ML estimates (not calculations)

Crystal & Symmetry & Case & Functional & Remark & (1−/0) thermodynamic transition level above the valence band edge [eV] \\
\hline
CuAuGeSe3 & Iba2 & Au on Cu's site & ML-HSE06 hybrid DFT & further charges may be stable & 0.8 \\
IrPTe & P2₁3 & vacant Ir site & ML-HSE06 hybrid DFT & further charges may be stable & 1.0 \\